S2Sc2Sb2As [I4/mmm]; ML-r2SCAN+rVV10; ħω_p: 5.34 eV
AlCo3Re2 [Cmmm]; ML-r2SCAN meta-GGA; ħω_p: 3.35 eV
Bi6IrNi [C2/m]; ML-r2SCAN meta-GGA; ħω_p: 2.43 eV
WHf2Te2 [I4/mmm]; ML-r2SCAN+rVV10; ħω_p: 3.33 eV
Be2GaCo2B [I4/mmm]; ML-r2SCAN, from the Fermi surface; mean intraband plasma frequency: 3.24 eV
Mn2FeGeN4 [P1]; ML-r2SCAN meta-GGA; ħω_p: 1.25 eV
Hf2GeO2 [I4/mmm]; ML-r2SCAN meta-GGA; ħω_p: 4.14 eV
Bi2In6Au [P2/m]; ML-r2SCAN+rVV10; ħω_p: 5.00 eV
SnZr4B2N2 [P-42m]; ML-r2SCAN meta-GGA; ħω_p: 3.94 eV
Mo5TiC6 [I4/m]; ML-r2SCAN meta-GGA; ħω_p: 4.79 eV
CuFeNbY [Pnma]; ML-r2SCAN meta-GGA; ħω_p: 2.61 eV
Al5ScNi6 [Cmmm]; ML-r2SCAN meta-GGA; ħω_p: 5.43 eV